formula & space group & functional & Eg (r2SCAN+SOC) [eV] \\
\hline
Rb2TiSeS2 & No. 63 & ML-r2SCAN+SOC & 1.25 \\